Learned estimates of DFT results for known or invented materials (not first-principles results).

With ML-r2SCAN+rVV10 with HSE06 band edges, we obtain for Au(111) on GaN(10−10) (wurtzite structure) a φBn of 1.59 eV.